Within ML-r2SCAN, Nb4VSn2 [R-3m] is found to have an elastic constant (C44) of 52.2 GPa. Within ML-r2SCAN, titanium(IV) nitride (Ti3N4) [P321] is found to have a cohesive energy of 6.36 eV/atom.